Within ML-DFT-r2SCAN, a neutral vacancy on the Li sublattice in Li3O12V4 (F222) (Li-rich regime) is found to have a formation energy of 5.2 eV.
Ir2P on top of 6H-SiC(0001) was studied in ML-r2SCAN with HSE06 band edges (remark: this method failed a lab check), where its electron barrier equals 1.4 eV.
Within ML-r2SCAN+rVV10, Cl2Cs3F5Hg2 (I4/mmm) is found to have a hole mass of 1.9 m_e.
Within ML-DFT-r2SCAN, an AlNbTi2(101) slab (I4/mmm) is found to have a surface energy of 2.2 J/m².
Within ML-DFT-r2SCAN, Al2Ca4La2O16Pd3 (P3m1) (remark: without LO-TO splitting) is found to have a highest zone-center phonon of 753 cm⁻¹.
Within ML-r2SCAN+U, Sr2MnWO6 (P21/c) (remark: without LO-TO splitting) is found to have a highest zone-center phonon of 819 cm⁻¹.
Ca at infinite dilution in Ti (titanium) (P6_3/mmc) was studied in ML-DFT-r2SCAN, where its heat of solution from its element equals 2.2 eV.
C6ClN11TiY2 (P4mm) was studied in ML-r2SCAN+rVV10, where its bulk modulus equals 62 GPa.
Within ML-r2SCAN+rVV10, NiSi(001) on top of HfH2(101) (remark: this method failed a lab check) is found to have a work of separation of 2.7 J/m².
B12CMg2Mo12 (P-1) was studied in ML-r2SCANh, where its formation energy equals -0.4 eV per atom.
Ho7InSe5 (Cmcm) was studied in ML-DFT-r2SCAN, where its bulk modulus equals 79 GPa.
Within an ML model of a dielectric-dependent hybrid with spin–orbit coupling, LaAl0.25Y0.75O3/LaScO3 on Ba0.5Pb0.5Hf0.25Ti0.75O3(001) (remark: this method failed a lab check) is found to have a hole barrier from the first layer into the second of 0.0 eV.